| compound | symmetry | system | method | remark | result |
|---|---|---|---|---|---|
| amorphous Ta56B16Ag14Ga14 oxide | - | - | ML-r²SCAN+rVV10 | a learned potential made the glass | density 6.76 g/cc |
| Ca2AsO3N | Pnma | - | ML-r2SCAN | - | enthalpy of formation -2.12 eV atom⁻¹ |
| CsNdZnSe3 | Cmcm | H on Se's site, in the growth that favours it most | ML-r²SCAN+rVV10 with HSE06 band edges | further charges may be stable | midgap formation energy 1.59 eV |
| Cu3Pa2PuSe6 | C2/m, No. 12 | - | ML-r²SCAN+rVV10 | - | enthalpy of formation -1.11 eV atom⁻¹ |
| HfCoSi | Pnma, No. 62 | - | ML-r2SCAN | - | incompressibility 181 GPa |
| LaYZr2O7(110) | Imma, No. 74 | - | ML-r2SCAN | - | surface energy γ 1.25 J m-2 |
| Li2Ti2C2O9 | Imma, No. 74 | - | ML-r2SCAN | - | mean κ_lat at 300 K with no phonon–isotope scattering (r2SCAN phonon BTE) 2.99 W m⁻¹ K⁻¹ |
| EuRh2B2 | Fddd | (010) surface | ML-r2SCAN | - | E_vac − EF 3.81 eV |
| CdGa4As4S | R3m, No. 160 | - | ML-r2SCAN | - | εs 12.9 |
| Sr2Ge3O8 | P21/c, No. 14 | - | ML-r2SCAN | - | hole mass 14.8 mₑ |
| YMg5Pt6 | P2/m | - | ML-r2SCAN | - | electrical resistivity at 300 K 6.0 uOhm cm |
| Fe2Pd5Pt2 | C2/m, No. 12 | - | ML-r2SCAN | - | plasma energy 4.46 eV |
| ZrSiS | P4/nmm | Si and S on each other's sites, charge: 0 | ML-r²SCAN+rVV10 | - | formation energy of a close antisite pair 3.41 eV |
| AgCuB2Se4 | P4122 | - | ML-r2SCAN | - | modulus of elasticity in shear 31.1 GPa |
| crystalline Be3Cd on amorphous Al2O3 | - | - | ML-r2SCAN | a learned potential made the glass | unrelaxed work of adhesion 2.13 J m-2 |
| a-Al0.55La0.25Sc0.13Si0.07O1.535 | - | - | ML-HSE06 | a learned potential made the glass | estimated electronic gap counting tail states 5.38 eV |